formula  functional  remark  effective work function [eV]
LaAu/amorphous ZrO2, with 4.5 interfacial O atoms per nm²  ML-r2SCAN  a learned potential made the glass; this method failed a lab check  3.58
largely disordered CaMo/amorphous ZrO2  ML-r2SCAN  a learned potential made the glass; this method failed a lab check  3.53
RhPt/amorphous HfSiO4, with 7 interfacial O atoms per nm²  ML-r2SCAN  a learned potential made the glass; this method failed a lab check  6.42
Cd3Hf on amorphous HfO2 with 4.5 O/nm² between them  ML-r2SCAN  a learned potential made the glass; this method failed a lab check  3.98
OsHf/amorphous SiO2  ML-r2SCAN  a learned potential made the glass; this method failed a lab check  3.75
Cu3Pt/amorphous ZrO2  ML-r2SCAN  a learned potential made the glass; this method failed a lab check  4.39
crystalline Ti/amorphous HfSiO4  ML-r2SCAN  a learned potential made the glass; this method failed a lab check  3.92
Ta3Bi/amorphous Al2O3  ML-r2SCAN  a learned potential made the glass; this method failed a lab check  4.28
MgTi/amorphous Al2O3  ML-r2SCAN  a learned potential made the glass; this method failed a lab check  3.43
Be3Zr/amorphous HfO2  ML-r2SCAN  a learned potential made the glass; this method failed a lab check  3.56
MoNi/amorphous SiO2  ML-r2SCAN  a learned potential made the glass; this method failed a lab check  4.30
crystalline Nb3ZrN4/amorphous HfSiO4  ML-r2SCAN  a learned potential made the glass; this method failed a lab check  4.28
Pb3Tc/amorphous HfO2  ML-r2SCAN  a learned potential made the glass; this method failed a lab check  4.11
crystalline RhW/amorphous HfO2, with 4.5 interfacial O atoms per nm²  ML-r2SCAN  a learned potential made the glass; this method failed a lab check  4.79
crystalline HfPd on amorphous ZrO2  ML-r2SCAN  a learned potential made the glass; this method failed a lab check  3.63
TaNb on amorphous SiO2  ML-r2SCAN  a learned potential made the glass; this method failed a lab check  3.97
crystalline HfTl/amorphous Al2O3, with 4.5 interfacial O atoms per nm²  ML-r2SCAN  a learned potential made the glass; this method failed a lab check  3.96
Y3Co/amorphous SiO2  ML-r2SCAN  a learned potential made the glass; this method failed a lab check  3.15
Zn3Hf/amorphous ZrO2  ML-r2SCAN  a learned potential made the glass; this method failed a lab check  3.81
crystalline CuAl/amorphous ZrO2  ML-r2SCAN  a learned potential made the glass; this method failed a lab check  3.69
BiCa/amorphous HfO2, with 2 interfacial O atoms per nm²  ML-r2SCAN  a learned potential made the glass; this method failed a lab check  3.74
TiPt on amorphous Al2O3  ML-r2SCAN  a learned potential made the glass; this method failed a lab check  4.06
crystalline Cr3V/amorphous ZrO2  ML-r2SCAN  a learned potential made the glass; this method failed a lab check  3.85
crystalline AuNb/amorphous ZrO2, with 4.5 interfacial O atoms per nm²  ML-r2SCAN  a learned potential made the glass; this method failed a lab check  4.18